These calculated values have been blurred a little, so none is exact

When a vacancy of Hf next to interstitial H in monoclinic HfO2 (P21/c) is calculated with approximate HSE06 (remark: the host may rearrange around v_Hf–H_i(-5); v_Hf–H_i(-5) may not be converged), the transition level above valence band (-3/-5) is 5.62 eV.
We ran approximate r²SCAN on B diffusing interstitially in α-quartz SiO2 (P3_221) (1- charge state) (remark: The r2SCAN search in the smaller supercell gave a path whose top lies 0.4 eV above this path's highest saddle in that same cell) and found that its migration barrier (in all three dimensions) is 2.3 eV.
We ran approximate HSE06 on Ti on Si's site next to a vacancy of C in 4H-SiC (P63mc) and found that its transition level above valence band (+1/0) is 1.31 eV.
We ran approximate HSE06 on a Li–Si defect pair (Li_Ga–Si_Ga) in wurtzite GaN and found that its binding energy (positive if they attract) (between neutral defects) is 3.52 eV.
We ran approximate HSE06 on a Ta–H defect pair (Ta_Zr–H_i) in monoclinic ZrO2 (P2_1/c) and found that its transition level above valence band (0/-1) is 5.16 eV.